Estimates, from a fitted model

Columns: ML-estimated thermal conductivity λ [W/(cm K)]; ML-estimated incompressibility [GPa]; ML-estimated volume per atom [Å³]; ML-estimated temperature of fusion [K]; ML-estimated enthalpy of formation ΔH_f [eV/atom]
SrFPbBiO3 is 0.011, 40, 18.06, 1209, -2.1
NaGd(MoO4)2 (P2/c) is 0.026, 90, 13.21, 1312, -2.5
Ca4TmFe3O10 is 0.038, 140, 12.43, 1796, -2.8
Sm3La5O12 (Ia-3d) is 0.027, 130, 16.86, 2377, -3.8
Cu2KP12 is 0.027, 32, 21.1, 869, -0.17
Ag0.96Cu0.04I is 0.0026, 25, 33.4, 724, -0.32
RbAlS2 is 0.017, 25, 27.2, 1269, -1.6
KCdBr3 is 0.0056, 20, 30.3, 703, -1.5
Cd0.83Mn0.17Te is 0.017, 39, 32.9, 1175, -0.50
Zr0.8Ti0.2CoSb is 0.12, 130, 18.27, 1857, -0.76
LiY0.97Er0.03F4 is 0.053, 80, 11.95, 1098, -4.1
Sm4Ti(SO)4 is 0.015, 100, 18.00, 1890, -3.0
CoI3 is 0.011, 14, 33.9, 564, -0.26
Sc3PH6PbSO14 is 0.015, 67, 10.71, 1062, -2.2
Cr0.47CuGe1.53S4 is 0.015, 45, 20.0, 1049, -0.51
CeCu4P3 is 0.11, 110, 15.22, 1384, -0.57